These calculated values have been blurred a little, so none is exact

approximate HSE06 predicts that the W-on-Hf substitution with a single Hf vacancy as its nearest neighbour in monoclinic HfO2 (remark: W_Hf–v_Hf can rearrange into a lower defect; v_Hf(-4) may not be converged) has a complex binding energy, W_Hf(+2) + v_Hf(-4) → W_Hf–v_Hf(-2) of 2.13 eV.